{"compound": "ZnSc₅Mn₄", "space_group": "#123", "method": "ML-r²SCAN", "estimated energy band gap [eV]": 0.0}
{"compound": "Fr₂AgH₃", "space_group": "#194", "method": "ML-r2SCAN+rVV10", "estimated energy band gap [eV]": 2.3}
{"compound": "CsErMgBr6", "space_group": "P312", "method": "ML-r2SCAN+rVV10", "remark": "4f levels left out", "estimated energy band gap [eV]": 4.9}
{"compound": "ScMg3Ir8", "space_group": "P3m1", "method": "ML-r²SCAN", "estimated energy band gap [eV]": 0.0}